As$_{50}$Se$_{42}$Ge$_8$ glass by ML-HSE (remark: a learned potential made the glass) => estimated E$_g$ excluding tail states 2.01 eV
GaP with an amorphous La$_2$Si$_2$O$_7$ overlayer by ML-r2SCAN with hybrid band edges (remark: a learned potential made the glass; this method failed a lab check) => conduction band step from GaP to La$_2$Si$_2$O$_7$ 2.22 eV
La8CoNi2 (C2/m) by ML-r²SCAN => Drude plasma frequency 2.23 eV
Fm-3m Ba2MgWO6(110) on Pnma NdRhO3(100) by ML-r2SCAN+rVV10 with HSE06 band edges (remark: 4f levels left out) => valence band step from NdRhO$_3$ to Ba$_2$MgWO$_6$ -1.61 eV